Neural-network predictions for known or invented materials (not calculations)

| formula | space group | system | theory | ionization energy [eV] |
|---|---|---|---|---|
| monoclinic MgSi₂Se₅ (001) | No. 15 | from the bulk band edges | ML-r²SCAN+rVV10 | 6.03 |
| triclinic SnRb₂Te₃ (011) | No. 2 | from the bulk band edges | ML-r2SCAN | 4.61 |
| orthorhombic Ba₂GeO₄ (100) | No. 70 | from the bulk band edges | ML-HSE06 | 6.61 |
| monoclinic U₂Cs₂S₇ (010) | No. 14 | from the bulk band edges | ML-r2SCAN | 4.26 |
| orthorhombic InLiO₂ (001) | No. 33 | from the bulk band edges | ML-r2SCAN | 6.51 |
| rhombohedral TiSc₂MgS₆ (0001) | No. 148 | from the bulk band edges | ML-r2SCAN | 5.97 |
| paraelectric Sn₂P₂S₆ (010) | - | from the bulk band edges | ML-HSE06 | 6.27 |
| tetragonal MgF₂ (102) | No. 136 | from the bulk band edges | ML-HSE06 | 10.90 |